Read every value below as a machine-learned estimate of what the stated method would give, not as a calculation or measurement. Some random noise has been added.

This section concerns the YSb/Ge(001) heterointerface hosting a single Hf interstitial (remark: an idealized interface), whose interface segregation energy (lowest-energy interface site minus semiconductor bulk site) in ML-predicted r2SCAN is about -2.02 eV.
For Li at an interstitial site at the interface of Si(001) with an overlayer of Co (remark: an idealized interface), the ML-predicted r2SCAN segregation energy per dopant atom is -0.8 eV.
What does ML-predicted r2SCAN give for the dopant segregation energy (best interface site relative to the semiconductor interior, negative if the interface is preferred) of interstitial Mn at the plane of contact between amorphous Zr0.7La0.3O1.85 and Si(001) (remark: an idealized interface; a learned potential made the glass)? 0.1 eV.
With ML-predicted r2SCAN, the segregation energy (negative when the best interface site is more stable than a site inside the semiconductor) for one Cu atom in an interstitial position at an interface site in the Pt (fcc)/Ge(110) stack (remark: an idealized interface) is -1.3 eV.
For the S interstitial at the junction of La4Rh3 (relaxed from COD 1541074) and Si(111) (remark: an idealized interface), ML-predicted r2SCAN gives the dopant segregation energy (best interface site relative to the semiconductor interior, negative if the interface is preferred) as -2.1 eV.
Result for the Pb (fcc)/Si(111) heterointerface hosting one Ru atom in an interstitial position (remark: an idealized interface), ML-predicted r2SCAN level, interfacial segregation energy (energy at the preferred interface site, taking the semiconductor interior as zero): -0.7 eV.
